These calculated values have been blurred a little, so none is exact

| formula | symmetry | case | method | remark | result |
|---|---|---|---|---|---|
| silicon (Si) | - | C_i-Ge_Si complex | approximate HSE06 | - | E_b for neutral defects (positive = bound) 0.28 eV |
| h-BN | P63/mmc | Mg on B's site next to Si on B's site | approximate HSE06 | - | charge-state transition level (+2/+1) under the CBM 5.73 eV |
| baddeleyite-type hafnium oxide | - | Sr_Hf-S_O complex | approximate HSE06 | S_O–Sr_Hf(+4) may not be converged | charge-state transition level (+4/+2) referenced to the VBM 1.54 eV |
| 2H-MoS2 | P63/mmc | W on Mo's site next to a vacancy of Mo | approximate HSE06 | - | E_b for W_Mo (q = 0) + Va_Mo (q = 0) ⇌ (W_Mo–Va_Mo) (q = 0) (positive = bound) -0.34 eV |
| 3C-SiC | F-43m | B on C's site next to a vacancy of C | approximate HSE06 | - | E_b for neutral defects (positive = bound) 2 eV |
| quartz (silica) | P3221 | Na_i-Hf_Si complex | approximate HSE06 | the host may rearrange around Hf_Si–Na_i(-1); the host may rearrange around Na_i(-1) | E_b for Hf_Si (q = 0) + Na_i (q = -1) ⇌ (Hf_Si–Na_i) (q = -1) (positive = bound) 1.14 eV |
| aluminum nitride (AlN) | - | Hf_Al-B_Al complex | approximate HSE06 | - | charge-state transition level (+1/0) referenced to the VBM 4.23 eV |
| β-Ga2O3 | C2/m | Si on Ga's site next to Zn on Ga's site | approximate HSE06 | - | E_b for Fermi level at the host's own trapped hole's level (positive = bound) -0.23 eV |
| fluorite-type calcium fluoride | - | migration of the Pt interstitial, q = 0 | approximate r²SCAN | - | barrier to long-range migration in three dimensions 1.2 eV |
| Y2O3 | Ia-3 | Au migration by the interstitial mechanism, bixbyite, charge -1 | approximate r²SCAN | - | barrier to long-range migration in three dimensions 1.35 eV |
| rhombohedral lanthanum aluminate | R-3c | Va_La-Sr_La complex | approximate HSE06 | Sr_La–v_La(-2) has rearranged away from the named sites; the host may rearrange around Sr_La–v_La(-2) | charge-state transition level (-2/-3) referenced to the VBM 0.5 eV |
| alpha-Al2O3 | R-3c | Ge on Al's site next to N on O's site | approximate HSE06 | Ge_Al–N_O(+4) may not be converged | E_b for Ge_Al (q = +1) + N_O (q = +3) ⇌ (Ge_Al–N_O) (q = +4) (positive = bound) -1.18 eV |
| anatase (titanium dioxide) | - | H_i-Nb_Ti complex | approximate HSE06 | - | E_b for Nb_Ti (q = +1) + H_i (q = +1) ⇌ (Nb_Ti–H_i) (q = +2) (positive = bound) 0.2 eV |
| gallium phosphide (GaP) | - | migration of the Pd interstitial, q = 0 | approximate HSE06 | - | barrier to long-range migration in three dimensions 0.98 eV |
| gallium nitride (GaN) | - | Zn_Ga-C_Ga complex | approximate HSE06 | - | E_b for C_Ga (q = +1) + Zn_Ga (q = -1) ⇌ (C_Ga–Zn_Ga) (q = 0) (positive = bound) 0.54 eV |
| β-silicon nitride | - | migration of the In interstitial, q = +1 | approximate r²SCAN | - | migration energy barrier along the [0 0 1] direction 0.23 eV |
| IGZO (InGaZnO4) | P2/m | W_In-Ga_Zn complex, ordered alloy phase | approximate HSE06 | - | E_b for Ga_Zn (q = +1) + W_In (q = +1) ⇌ (Ga_Zn–W_In) (q = +2) (positive = bound) -0.07 eV |
| HZO (HfZrO4) | Pc | Sr_Hf-Ga_Hf complex, ordered alloy phase | approximate HSE06 | the host may rearrange around Ga_Hf–Sr_Hf(-1) | E_b for Ga_Hf (q = -1) + Sr_Hf (q = 0) ⇌ (Ga_Hf–Sr_Hf) (q = -1) (positive = bound) 1.58 eV |
| rutile germanium dioxide | - | H_i-As_Ge complex | approximate HSE06 | - | charge-state transition level (+2/0) referenced to the VBM 2.99 eV |
| baddeleyite (zirconia) | - | La_Zr-La_Zr complex | approximate HSE06 | the host may rearrange around La_Zr–La_Zr(0) | E_b for La_Zr (q = 0) + La_Zr (q = 0) ⇌ (La_Zr–La_Zr) (q = 0) (positive = bound) 0.57 eV |
| germanium (Ge) | - | Va_Ge-In_Ge complex | approximate HSE06 | - | charge-state transition level (-1/-2) referenced to the VBM 0.36 eV |
| zinc oxide (ZnO) | - | Mg_Zn-Mg_Zn complex | approximate HSE06 | - | E_b for Fermi energy at the conduction band edge (positive = bound) -0.42 eV |
| CuAu-type InGaAs2 | - | Si_Ga-S_As complex, ordered alloy phase | approximate HSE06 | - | E_b for S_As (q = +1) + Si_Ga (q = +1) ⇌ (S_As–Si_Ga) (q = +2) (positive = bound) -0.55 eV |
| bixbyite In2O3 | Ia-3 | Hf on In's site next to N on O's site | approximate HSE06 | Hf_In–N_O(+5) has rearranged away from the named sites; Hf_In–N_O(+5) may not be converged | E_b for Hf_In (q = +1) + N_O (q = +4) ⇌ (Hf_In–N_O) (q = +5) (positive = bound) -1.43 eV |
| gallium arsenide (GaAs) | - | H_i-O_As complex | approximate HSE06 | - | E_b for O_As (q = +1) + H_i (q = +1) ⇌ (O_As–H_i) (q = +2) (positive = bound) 1.25 eV |
| silver (Ag) | - | vacancy-assisted diffusion of substitutional Cu on Ag sites | approximate r²SCAN | - | barrier to long-range migration in three dimensions 0.73 eV |
| Cu2O | Pn-3m | Zr migration by the interstitial mechanism, cuprite, charge +2 | approximate r²SCAN | r2SCAN's barrier changed by -0.39 eV from the smaller supercell to the larger, so it may not be converged in the cell's size; In r2SCAN another form that isn't compact lies up to 0.2 eV below the one that the barrier counts from; The lowest form's or the saddle's largest moves, in the smaller cell and then in HSE06, add up to over 0.8 Å, so HSE06's value is less sure; At the highest saddle the closed shell isn't the lowest electronic state | barrier to long-range migration in three dimensions 0.75 eV |